Estimates, from a fitted model

ML-estimated band gap [electronvolts]:
K4LaPt2C6 is 1.87
BaCe₀.₃Pr₀.₇I₄ is 1.93
Zr₂N₂O₃ is 2.93
Ce₀.₈₉Ti₀.₁₁O₂ is 3.11
Li2BeGeS4 is 3.49
Cd₂Dy₂GeS₃O₁₆ is 5.41
Bi₃PO₇ is 3.29
ordered MgSe₀.₂S₀.₈ is 4.89
Be₃P₂ is 1.56
Rb₂MnSe₀.₄Te₁.₆O₆ (R3̄m) is 3.13
Mo₃ZrK₂O₁₂ (C2/c) is 3.53
Zr₀.₃₆Ti₀.₆₄S₃ is 1.27
Ge₀.₁₃Pb₀.₈₇Se is 0.24
Bi₂SeN₂O₁₁ is 3.73
AlSc₂N₃ is 2.54
Pb₁.₆Sn₀.₄Ti₄O₉F₂ (C2/m) is 2.95